Values estimated by a neural network for real and hypothetical materials.

compound & functional & remark & reversible work per unit area to separate the interface into two free surfaces [J m-2] \\
\hline
Ta(110) on In2O3(01−12) (corundum structure) & ML-r2SCAN+rVV10 & this method failed a lab check & 3.6 \\
Re(0001) on La2SiO5(100) (X1 oxyorthosilicate structure) & ML-r2SCAN+rVV10 & this method failed a lab check & 1.2 \\
Fe (110)/NbB (010) interface & ML-r2SCAN+rVV10 & this method failed a lab check & 4.5 \\
Au (111)/B-terminated ScB2 (0001) interface & ML-r2SCAN+rVV10 & this method failed a lab check & 2.9 \\
CuZn(110) on V2C(111) (ζ-Fe2N structure) & ML-r2SCAN+rVV10 & this method failed a lab check & 3.0 \\
NiAl (110)/SrMoO4 (112) interface & ML-r2SCAN+rVV10 & this method failed a lab check & 0.7 \\
Co (0001)/LiNbO3 (11−20) interface & ML-r2SCAN+rVV10 & this method failed a lab check & 1.3 \\
Pd (001)/Nb2O5 (110) interface & ML-r2SCAN+rVV10 & this method failed a lab check & 1.2 \\
CuZn (110)/TiO2-terminated BaTiO3 (001) interface & ML-r2SCAN+rVV10 & this method failed a lab check & 1.1 \\
Os (0001)/N-terminated Ti3AlN (001) interface & ML-r2SCAN+rVV10 & this method failed a lab check & 4.2 \\
Be (0001)/N-terminated ε-TaN-type TaN (11−21) interface & ML-r2SCAN+rVV10 & this method failed a lab check & 2.6 \\
Re (0001)/IrO2 (101) interface & ML-r2SCAN+rVV10 & this method failed a lab check & 3.7 \\